Learned estimates of DFT results for materials that may not exist.

Nb3Bi(PO4)6 (R3) by ML-r2SCAN meta-GGA -> longitudinal piezoelectric d constant maximised over direction 3.1 pC/N
ZrTiNi2Sn2 (Pm) by ML-r2SCAN meta-GGA -> longitudinal piezoelectric d constant maximised over direction 2.5 pC/N